Estimates for ideal, clean interfaces

Crystal & Method & Remark & W$_{sep}$ [J/m^2] \\
\hline
hexagonal WC(11$\bar{2}$0)/trigonal Ti$_{3}$O(10$\bar{1}$0) interface & ML-predicted r2SCAN+rVV10 & - & 4.91 \\
P42/mnm SnO2(100) on Pnma GdScO3(001) & ML-predicted r2SCAN+rVV10 & - & 2.47 \\
cubic Laves phase YPt$_{2}$(110)/tetragonal CdZnTe$_{2}$(100) [zincblende (110)] interface & ML-predicted r2SCAN+rVV10 & this method failed a lab check: work of separation & 1.29 \\
rhombohedral Sb(0001)/orthorhombic LaInO$_{3}$(110) interface & ML-predicted r2SCAN+rVV10 & this method failed a lab check: work of separation & 0.43 \\